All results below come from a machine-learned surrogate that estimates what the named method would give; none is a calculation or measurement. Some random noise has been added.

For P_{Si}–Pd_{i} in Si (silicon), the estimated HSE06 hybrid DFT binding energy (positive if they attract) (between neutral defects) is 0.3 eV.
The estimated r2SCAN meta-GGA interfacial work of separation for the NiAl(110)/baddeleyite-type HfO2(111) stack with 2.7 H atoms per square nanometre between the layers (remark: not checked against measurements) is 0.5 J/m².
Going by estimated HSE06 hybrid DFT, the binding energy (positive if they attract) (between neutral defects) for the Ru–Zr complex (Ruᵢ–Zr_Ge) in zinc-blende SiGe (atomically ordered alloy) should be about 2.29 eV.
Density functional theory with estimated r2SCAN meta-GGA puts the relaxed work of separation for Cu(001) deposited over Cl at a coverage of 0.38 ML on Sb2O3(100) (remark: not checked against measurements) at 0.0 J/m².
The estimated HSE06 hybrid DFT data give the complex binding energy (neutral defects, isolated defects minus complex) for lanthanum on a lattice site paired with an aluminum interstitial in C (Fd-3m) as about 4.5 eV.
For reference, the estimated HSE06 hybrid DFT trap binding energy (last interstitial only, all species neutral, positive if trapped) for an interstitial vanadium atom bound to a cluster of one C substituted next to a vacancy in diamond cubic Si (Fd-3m) is 4.3 eV.
Density functional theory with estimated HSE06 hybrid DFT puts the cumulative binding energy for a monovacancy with two Sn and one Ge substituted in its first shell in silicon (remark: all defects neutral) at 2.54 eV.
For the interstitial binding energy (relative to the existing neutral cluster and a distant neutral interstitial, positive if bound) for an interstitial Ta atom held at a vacancy whose nearest neighbours include three Bi in Ge, the estimated HSE06 hybrid DFT value is 1.1 eV.
